Values estimated by a neural network for materials that may not exist:

Task: estimate the ML-r²SCANh result for Sr7CaAu8O32 [P1].
Answer: optical permittivity ε_opt 4.03

Task: estimate the ML-DFT (r2SCAN) result for KSbSe2 [C2/c, no. 15].
Answer: optical dielectric constant calculated with r2SCAN 6.34

Task: estimate the ML-DFT (r2SCAN) result for Zr4YLa3O14 [R-3m, no. 166].
Answer: optical permittivity ε_opt 4.42

Q: What does ML-hybrid DFT (HSE06) give for SnAg2ZnMg3Te6 [Imm2, no. 44]?
A: The optical permittivity ε_opt is 7.66.

Task: estimate the ML-hybrid DFT (HSE06) result for In2Sr7Se6F8 [C2/m, no. 12].
Answer: optical permittivity ε_opt 4.32

Q: What does ML-hybrid DFT (HSE06) give for CoGa4Sb3As3 [Pnma, no. 62]?
A: The optical permittivity ε_opt is 15.7.

Task: estimate the ML-HSE06, on the structure from r²SCAN+rVV10 result for ordered Sn0.5Ge0.5 [F-43m, no. 216].
Answer: high-frequency dielectric constant (HSE06) 17.0

Q: What does ML-r²SCAN and r²SCAN+rVV10 give for SnZrSrBaO6 [P-1, no. 2]?
A: The optical permittivity ε_opt is 4.10.